ML-r2SCAN meta-GGA gives La2InB4Os2Rh5 in P4/mbm an interband ε_2 at 1 eV of 29.8.

ML-r2SCAN+rVV10 gives AlAu2K6 in Fmmm an interband ε_2 at 1 eV of 16.7.

ML-r2SCAN meta-GGA gives InZn2Sr5 in I4/mcm an interband ε_2 at 1 eV of 30.8.

ML-r2SCAN meta-GGA gives Tm3Mn2V4 in Fd-3m an interband ε_2 at 1 eV of 35.0.

ML-r2SCAN meta-GGA predicts that Pd2Sr in Fd-3m has an interband ε_2 at 1 eV of 29.4.

ML-r2SCAN meta-GGA predicts that AlZnNi3Ge5 in Immm has an interband ε_2 at 1 eV of 38.2.

ML-r2SCAN meta-GGA predicts that Ir6WTi in P-6m2 has an interband ε_2 at 1 eV of 30.1.

ML-r2SCAN meta-GGA gives Zn2Ni3Mo in P4/mmm an interband ε_2 at 1 eV of 42.7.

ML-r2SCAN meta-GGA gives Au2Ga4Nb3Ta8Na in Amm2 an interband ε_2 at 1 eV of 34.5.

ML-r2SCAN meta-GGA gives Mg2BaSi2 in P4/nmm an interband ε_2 at 1 eV of 7.0.

ML-r2SCAN meta-GGA predicts that PtPd12AlCa2 in Ama2 has an interband ε_2 at 1 eV of 43.0.

ML-r2SCAN meta-GGA gives PtMo5Zn6 in Immm an interband ε_2 at 1 eV of 41.6.